ML estimates

| formula | symmetry | method | remark | minimum lattice thermal conductivity κ_min [W m-1 K-1] |
|---|---|---|---|---|
| AgAl3Y3 | C2/m | ML-r²SCAN | probably metallic, and in good metals electrons carry most of the heat | 0.762 |
| As2BaNb2 | I4/mmm | ML-r²SCAN | probably metallic, and in good metals electrons carry most of the heat | 0.619 |
| CuSi2Sm | Cmcm | ML-r²SCAN | probably metallic, and in good metals electrons carry most of the heat | 0.97 |
| CoGaSr2 | P-62m | ML-r²SCAN | probably metallic, and in good metals electrons carry most of the heat | 0.338 |
| Zr2CuPtGa2 | P3m1 | ML-r²SCAN | probably metallic, and in good metals electrons carry most of the heat | 0.89 |
| PtSiSm | P-62m | ML-r²SCAN | probably metallic, and in good metals electrons carry most of the heat | 0.699 |
| Cr2Na2O8Pb | Cmc2_1 | ML-r²SCAN | - | 0.798 |
| AuRbS2Zn | Cccm | ML-r²SCAN | - | 0.373 |
| Ba2BePt7P3 | R-3m | ML-r²SCAN | probably metallic, and in good metals electrons carry most of the heat | 0.549 |
| B4Fe4H20K2Mg | I4_1/a | ML-r²SCAN | - | 1.41 |
| Np2S3 (neptunium sesquisulfide) | Cc | ML-r²SCAN | - | 0.555 |
| Cr2Cu12Na3Sb10Ti10 | P-3m1 | ML-r²SCAN | probably metallic, and in good metals electrons carry most of the heat | 0.758 |
| AsGeLa4Te2 | P2/m | ML-r²SCAN+rVV10 | probably metallic, and in good metals electrons carry most of the heat | 0.499 |
| C4F2SnSr5 | Amm2 | ML-r²SCAN | - | 0.691 |
| In3Li2Y2 | Cmcm | ML-r²SCAN | probably metallic, and in good metals electrons carry most of the heat | 0.625 |
| AgPd5Pt4 | P4/mmm | ML-r²SCAN | probably metallic, and in good metals electrons carry most of the heat | 0.738 |
| AlHO6Pd2Po | P-1 | ML-r²SCAN | - | 1.14 |
| O5SnTl2 | I4/mcm | ML-r²SCAN+rVV10 | - | 0.823 |
| VRhGe | F-43m | ML-r²SCAN | - | 1.03 |
| Sc3Mg3N | Fd-3m | ML-r²SCAN | probably metallic, and in good metals electrons carry most of the heat | 1.19 |
| Al2Ni5Zn | Cmmm | ML-r²SCAN | probably metallic, and in good metals electrons carry most of the heat | 1.50 |
| BiF6Fr | R-3 | ML-r²SCAN | - | 0.336 |
| Dy2Mn | Pnma | ML-r²SCAN | probably metallic, and in good metals electrons carry most of the heat | 0.419 |
| Nb2Ru3Pd3 | Pmmm | ML-r²SCAN | probably metallic, and in good metals electrons carry most of the heat | 1.20 |